Estimates, from a fitted model

For each compound: ML-estimated highest phonon frequency [THz]; ML-estimated bulk modulus K [GPa]; ML-estimated volume per atom [Å³]
ErLi2Ga2H11 = 58, 27.0, 10.24
Ag3AsI6 = 5.7, 17.3, 34.3
Cd4TeO7 = 20, 142, 12.98
AuRbN2 [P4/mmm] = 45, 23.4, 22.3
Hf0.71Zr0.29SiO4 = 31, 239, 10.91
Sm0.5Ba0.5F1.92 = 10, 60, 17.43
HfTe2O8 = 27, 136, 12.03
PdSe2Cl = 9.1, 29.5, 23.1
TaPrO4 = 24, 156, 13.37
GdAl3B4W2O18 = 40, 128, 11.31
Y4Cu3Ni2WO14 = 23, 156, 11.74
NbAgN = 17, 184, 13.26
MgCs3Br5 = 6.7, 13.4, 38.9
PrOF = 13, 122, 15.18
Al3SmB4S12 = 27, 51, 19.20
Li2GaFe3Sb8 = 9.5, 69, 20.9
Ti2MgSr2O7 = 23, 153, 12.00
LiC2 = 58, 52, 10.47
GaRbTe2 = 6.8, 17.7, 35.5
CaPH2O3F = 69, 42.7, 11.46
K2As3 = 8.7, 18.7, 31.8
CoSe2I [P2_1/c] = 8.5, 29.6, 24.5
Nd4Mg3O8 = 17, 135, 13.12
Ta3Br8 = 8.4, 21.5, 26.7